Machine-learning estimates, not calculations

compound & method & remark & result \\
\hline
NbIr(100) [P4/mmm]/ZrB$_{2}$(0001) [P6/mmm] & estimated r2SCAN+rVV10 & - & separation work 6.27 J/m^2 \\
VRh$_{3}$(111) [Pm-3m]/Ti$_{3}$SiC$_{2}$(0001) [P6$_{3}$/mmc] & estimated r2SCAN+rVV10 & - & separation work 5.16 J/m^2 \\
Hf(0001) [P6$_{3}$/mmc]/Pd$_{3}$Sn(111) [Pm-3m] & estimated r2SCAN+rVV10 & - & separation work 4.11 J/m^2 \\
P6/mmm MgB2(10-10) on R-3m KSmS2(0001) & estimated r2SCAN+rVV10 & this method failed a lab check: work of separation & separation work 0.37 J/m^2 \\
Ni$_{3}$Ge(100) [Pm-3m]/Pd$_{7}$Se$_{2}$(001) [P2$_{1}$/c] & estimated r2SCAN+rVV10 & - & separation work 3.69 J/m^2 \\
Sr$_{2}$Nb$_{5}$O$_{9}$(001) [P4/mmm]/AgLaOS(102) [P4/nmm] & estimated r2SCAN+rVV10 & this method failed a lab check: work of separation & separation work 1.32 J/m^2 \\
Nb$_{2}$C(201) [Pnma]/SrMg$_{2}$N$_{2}$(0001) [P-3m1] & estimated r2SCAN+rVV10 & this method failed a lab check: work of separation & separation work 2.6 J/m^2 \\
CuZn(110) on a TaN-ended Ta$_{2}$N(11−21) substrate & estimated r2SCAN+rVV10 & this method has passed no lab check, and failed one on pairs that react & ideal work of separation (W$_{sep}$) 3.1 J/m^2 \\
Mo$_{5}$Ge$_{3}$(110) [I4/mcm]/BN(110) [F-43m] & estimated r2SCAN+rVV10 & this method failed a lab check: work of separation & separation work 1.8 J/m^2 \\
C2/m NbTe2(20-1) on P-3m1 Co2AlSi2(01-11) & estimated r2SCAN+rVV10 & - & separation work 0.83 J/m^2 \\
YGe(010) [Cmcm]/Co$_{2}$FeAl(110) [Fm-3m] & estimated r2SCAN+rVV10 & - & separation work 2.92 J/m^2 \\
LaPd$_{3}$(111) [Pm-3m]/TiGe$_{2}$(001) [Fddd] & estimated r2SCAN+rVV10 & - & separation work 2.4 J/m^2 \\
Sc(0001) on a WSi-ended W$_{5}$Si$_{3}$(110) substrate & estimated r2SCAN+rVV10 & this method has passed no lab check, and failed one on pairs that react & ideal work of separation (W$_{sep}$) 3.98 J/m^2 \\
P63/mmc ZrNi3(0001) on P42/mnm CoGa3(111) & estimated r2SCAN+rVV10 & - & separation work 3.2 J/m^2 \\
WB$_{2}$(0001) [P6$_{3}$/mmc]/InGaSb$_{2}$(100) [P-4m2] [zincblende (110)] & estimated r2SCAN+rVV10 & this method failed a lab check: work of separation & separation work 2.57 J/m^2 \\
LaSn$_{3}$(111) [Pm-3m]/Pt$_{2}$Si$_{3}$(0001) [P6$_{3}$/mmc] & estimated r2SCAN+rVV10 & - & separation work 2.13 J/m^2 \\